Example 2.3. AgAuSeO has an ML-estimated transverse sound velocity of 1000 m/s.